Surrogate-model predictions

PdCu3(110)/Rb2PtS2(013) interface; estimated r²SCAN+rVV10 (remark: this method failed a lab check: work of separation); work of separation 1.4 J/m²
TmIn3(111)/CaBr2(010) interface; estimated r²SCAN+rVV10 (remark: this method failed a lab check: work of separation); work of separation 0.4 J/m²
Cs2TeBr6(100)/hexagonal GaN(11-20) interface; estimated r²SCAN+rVV10; work of separation 0.3 J/m²
TiSi-terminated Mn5Si3-structured Ti5Si3(0001) covered by CuZn(110); estimated r²SCAN+rVV10 (remark: this method has passed no lab check, and failed one on pairs that react); work of separation 2.8 J/m²